Estimated by a model fitted to DFT

[ML-predicted HSE06] baddeleyite (ZrO2), I_O–Nb_Zr (remark: shallow levels aren't counted): transition level above valence band (+4/+2) = 0.58 eV
[surrogate HSE06] zinc-blende InP, Be_In–Zr_In: binding energy (positive if they attract) (Be_In(-1) + Zr_In(+1) → Be_In–Zr_In(0)) = 0.28 eV
[ML-predicted HSE06] α-GaN, Hf_Ga–Cl_i: binding energy (positive if they attract) (Hf_Ga(+1) + Cl_i(0) → Hf_Ga–Cl_i(+1)) = 0.47 eV
[ML-predicted r²SCAN] orthorhombic YF3 (No. 62), As_i migration, q = +5: migration barrier = 2.22 eV
[ML-HSE06] anatase TiO2, Mn_Ti–Ni_i: binding energy (positive if they attract) (Mn_Ti(+1) + Ni_i(+2) → Mn_Ti–Ni_i(+3)) = -0.02 eV
[estimated r²SCAN] β-Si3N4 (No. 176), N-vacancy-assisted migration of N-site C, q = 0: migration barrier = 5.04 eV
[estimated HSE06] zinc-blende ZnS (F-43m), Ag on Zn's site next to Ca on Zn's site: binding energy (positive if they attract) (Ag_Zn(0) + Ca_Zn(0) → Ag_Zn–Ca_Zn(0)) = 0.11 eV
[ML-predicted HSE06] 4H-SiC (No. 186), Ta_i migration, q = +1: migration barrier = 2.24 eV